Values estimated by a neural network for materials that may not exist (not simulated directly).

AlP(110) [F-43m]/HfZrO<sub>4</sub>(101) [P-1] [baddeleyite (-101)] heterojunction
functional: ML-r2SCAN+rVV10 with HSE06 band edges
conduction band lineup (AlP measured from HfZrO<sub>4</sub>): -0.61 eV

FeNiZn intermetallic in Imm2, #44
functional: ML-r2SCAN
reflectance (λ = 450 nm): 54.3 %